Surrogate-model predictions

compound & symmetry & system & functional & remark & result \\
\hline
HfZrO4 & Pc & Cu on Hf's site next to Ta on Hf's site, an ordered alloy & estimated HSE06 & - & binding energy of the complex for neutral defects (energy released on pairing) 4.15 eV \\
low quartz (SiO2) & - & nearest-neighbor As_{Si}–Be_{Si} pair & ML-predicted HSE06 & - & binding energy of the complex for (As_{Si}–Be_{Si})⁰ from As_{Si}⁺¹ + Be_{Si}⁻¹ (energy released on pairing) 1.55 eV \\
ferroelectric orthorhombic HfO2 & - & nearest-neighbor F_{O}–P_{O} pair & ML-estimated HSE06 & - & binding energy of the complex for (F_{O}–P_{O})⁺² from F_{O}⁺¹ + P_{O}⁺¹ (energy released on pairing) 0.14 eV \\
monoclinic Ga2O3 & - & nearest-neighbor Cl_{i}–H_{i} pair & ML-HSE06 & shallow levels aren't counted & double donor level (+2/+1) above E_v 2.4 eV \\